Rough figures, taken from calculations and perturbed at random.

According to approximate r2SCAN (Ansatz, on a learned potential's structure, grain ang: 15, mesh ang: 32, relaxed ang: 10), the energy of segregation per defect for the Ru (112̄2) GB + O interstitial (site #3) equals 0.12 eV.
In approximate r2SCAN meta-GGA, the energy of segregation per defect associated with a Σ3(112) grain boundary in W with P for its tight atom is about -0.66 eV.
For the energy of segregation per defect of the Ru grain boundary on (101̄1) with its tightly packed Ru atom replaced by S, approximate r2SCAN (VASP, on a learned potential's structure, coarse mesh) yields -1.14 eV.
Approximate HSE06 (Ansatz, on a learned potential's structure, coarse mesh) puts the energy of segregation per defect for the Ru (112̄3) grain boundary (structure 2) with vacancies at both the loose and tight sites at -1.55 eV.
For a (10-13) grain boundary in Ru with C in hole 1, the approximate LDA (VASP, on a learned potential's structure, mesh ang: 32) energy of segregation per defect is about -1.10 eV.
As for the Cu Σ17(410) GB with O substituted for Cu at the loose site, the energy of segregation per defect with approximate r2SCAN (VASP, on a learned potential's structure, cutoff ev: 450, mesh ang: 32) comes out at about -1.06 eV.
Checked the approximate r2SCAN (Ansatz, on a learned potential's structure, grain ang: 18, mesh ang: 48) energy of segregation per defect for the Si-doped W Σ3(112) GB (substitution at the open site) and got about 0.01 eV.
This section concerns a Cu Σ3(111) grain boundary with C at interstitial site 1 (5-fold supercell), whose energy of segregation per defect in approximate r2SCAN meta-GGA is about -0.5 eV.
For the O-doped Mo Σ7(123) grain boundary (structure II, interstitial position 3), the energy of segregation per defect expected from approximate r2SCAN (Ansatz, relaxing) is -3.19 eV.
This section concerns a Σ27(115) grain boundary in Ir, second form, with H for its tight atom, whose energy of segregation per defect in approximate r2SCAN (Ansatz, on a learned potential's structure, mesh ang: 32) is about -0.9 eV.
Approximate r2SCAN (VASP, on a learned potential's structure, mesh ang: 32) | the second variant of the Σ19(116) boundary in iridium with the atom at the small-volume site removed | energy of segregation per defect | -1.3 eV
Approximate r2SCAN (Ansatz, mesh ang: 32) puts the energy of segregation per defect for a Co Σ3(111) grain boundary with N at interstitial site 1 (9-fold supercell) at about 0.0 eV.
Our approximate r2SCAN (Ansatz, on a learned potential's structure, grain ang: 14, mesh ang: 32) estimate of the energy of segregation per defect for a Σ13(320) CSL boundary in Mo whose spacious atomic site and crowded atomic site are both vacant is -1.90 eV.
System: the Si-doped W Σ3(112) GB (substitution at the compact site); functional: approximate r2SCAN (Ansatz, on a learned potential's structure, grain ang: 16, mesh ang: 40); energy of segregation per defect: about -0.36 eV.
Based on approximate r2SCAN meta-GGA, the energy of segregation per defect for a (10-11) grain boundary in Ru with C in hole 2 and C for its roomy atom, in a 3-fold cell is estimated at about -0.37 eV.
For a Σ3 (110) twist grain boundary in Cu with O substituted at the loose site and S at the tight site, we find the approximate r2SCAN (VASP, on a learned potential's structure, cutoff ev: 450, mesh ang: 32) energy of segregation per defect to be -0.57 eV.
Note that the approximate r2SCAN (VASP, on a learned potential's structure, cutoff ev: 450, mesh ang: 32) energy of segregation per defect for the Cu Σ5(100) twist GB with interstitial C (site 1) and substitutional S (compressed site) is -0.66 eV.
